# Estimates from a network trained on simulations for real and hypothetical materials (not first-principles results)

[ML-r2SCANh] LaTaO4 in I41/a (remark: without LO-TO splitting): highest phonon wavenumber at q = 0 (without LO–TO splitting) = 835 cm⁻¹
[ML-r2SCAN+U] Nd6ThSe8 in Fm-3m (remark: without LO-TO splitting): highest phonon wavenumber at q = 0 (without LO–TO splitting) = 202 cm⁻¹
[ML-r2SCAN meta-GGA] Sb24V2O41 in P222 (remark: without LO-TO splitting): highest phonon wavenumber at q = 0 (without LO–TO splitting) = 832 cm⁻¹
[ML-r2SCAN meta-GGA] CuMg2(AsO4)2 in P21 (remark: without LO-TO splitting): highest phonon wavenumber at q = 0 (without LO–TO splitting) = 897 cm⁻¹
[ML-r2SCAN+U] Na2MnBr4 in Pbam (remark: without LO-TO splitting): highest phonon wavenumber at q = 0 (without LO–TO splitting) = 213 cm⁻¹
[ML-r2SCAN+rVV10] La2Ge3Te6 in R-3m (remark: without LO-TO splitting): highest phonon wavenumber at q = 0 (without LO–TO splitting) = 168 cm⁻¹
[ML-r2SCAN+rVV10] Sr2HgSe3 in Cc (remark: without LO-TO splitting): highest phonon wavenumber at q = 0 (without LO–TO splitting) = 188 cm⁻¹
[ML-r2SCAN+U] KPuV2O8 in C2/m (remark: without LO-TO splitting): highest phonon wavenumber at q = 0 (without LO–TO splitting) = 986 cm⁻¹
[ML-r2SCAN meta-GGA] Cu3TaO6 in Cmc21 (remark: without LO-TO splitting): highest phonon wavenumber at q = 0 (without LO–TO splitting) = 873 cm⁻¹
[ML-PBE0] SiHfBaO5 in C2/c (remark: without LO-TO splitting): highest phonon wavenumber at q = 0 (without LO–TO splitting) = 992 cm⁻¹
[ML-r2SCAN meta-GGA] YAsF8 in P21/m (remark: without LO-TO splitting): highest phonon wavenumber at q = 0 (without LO–TO splitting) = 764 cm⁻¹
[ML-r2SCAN+rVV10] Cs2SrO2 in C2/m (remark: without LO-TO splitting): highest phonon wavenumber at q = 0 (without LO–TO splitting) = 433 cm⁻¹
[ML-r2SCAN meta-GGA] Zn4BeO5 in Cmc21 (remark: without LO-TO splitting): highest phonon wavenumber at q = 0 (without LO–TO splitting) = 713 cm⁻¹
[ML-r2SCAN meta-GGA] Ca6IrO8 in Fm-3m (remark: without LO-TO splitting): highest phonon wavenumber at q = 0 (without LO–TO splitting) = 558 cm⁻¹
[ML-r2SCAN0] Na2SnF6 in P42/mnm (remark: without LO-TO splitting): highest phonon wavenumber at q = 0 (without LO–TO splitting) = 614 cm⁻¹
[ML-r2SCAN meta-GGA] LuGa3O6 in R-3m (remark: without LO-TO splitting): highest phonon wavenumber at q = 0 (without LO–TO splitting) = 741 cm⁻¹
[ML-r2SCAN meta-GGA] Ba2Cd3O5 in P21/m (remark: without LO-TO splitting): highest phonon wavenumber at q = 0 (without LO–TO splitting) = 511 cm⁻¹
[ML-r2SCAN meta-GGA] SnF2 in P41212 (remark: without LO-TO splitting): highest phonon wavenumber at q = 0 (without LO–TO splitting) = 467 cm⁻¹
[ML-r2SCAN meta-GGA] WSO6 in R-3 (remark: without LO-TO splitting): highest phonon wavenumber at q = 0 (without LO–TO splitting) = 1155 cm⁻¹
[ML-r2SCAN meta-GGA] YMnIn27Sn6Bi5 in R-3m (remark: without LO-TO splitting): highest phonon wavenumber at q = 0 (without LO–TO splitting) = 167 cm⁻¹
[ML-r2SCAN meta-GGA] AgHo3Pb2O8Cl2 in C2/c (remark: without LO-TO splitting): highest phonon wavenumber at q = 0 (without LO–TO splitting) = 630 cm⁻¹
[ML-r2SCAN+rVV10] CsTbCdS3 in Cmcm (remark: without LO-TO splitting): highest phonon wavenumber at q = 0 (without LO–TO splitting) = 317 cm⁻¹
[ML-r2SCAN+rVV10] Sb2Sn2Se5 in P-3m1 (remark: without LO-TO splitting): highest phonon wavenumber at q = 0 (without LO–TO splitting) = 192 cm⁻¹
[ML-r2SCAN meta-GGA] RbZn4Sb3O12 in P42/mbc (remark: without LO-TO splitting): highest phonon wavenumber at q = 0 (without LO–TO splitting) = 760 cm⁻¹
[ML-r2SCAN+U] Cr2(AsO4)3 in R-3c (remark: without LO-TO splitting): highest phonon wavenumber at q = 0 (without LO–TO splitting) = 942 cm⁻¹
[ML-r2SCAN+rVV10] CdInGaSe4 in Amm2 (remark: without LO-TO splitting): highest phonon wavenumber at q = 0 (without LO–TO splitting) = 258 cm⁻¹
[ML-HSEsol] K4P2O7 in P63/mmc (remark: without LO-TO splitting): highest phonon wavenumber at q = 0 (without LO–TO splitting) = 1213 cm⁻¹
[ML-r2SCAN+U] Ti5O9 in P1 (remark: without LO-TO splitting): highest phonon wavenumber at q = 0 (without LO–TO splitting) = 767 cm⁻¹
[ML-PBE0] KCo(HCO2)3 in P21 (remark: without LO-TO splitting): highest phonon wavenumber at q = 0 (without LO–TO splitting) = 3260 cm⁻¹
[ML-r2SCAN meta-GGA] Ac4Ti3O12 in P63 (remark: without LO-TO splitting): highest phonon wavenumber at q = 0 (without LO–TO splitting) = 772 cm⁻¹
[ML-r2SCAN meta-GGA] Mg3ZnAl4O10 in Pca21 (remark: without LO-TO splitting): highest phonon wavenumber at q = 0 (without LO–TO splitting) = 845 cm⁻¹
[ML-r2SCAN meta-GGA] Ce2NiGe3 in P6/mmm (remark: without LO-TO splitting): highest phonon wavenumber at q = 0 (without LO–TO splitting) = 266 cm⁻¹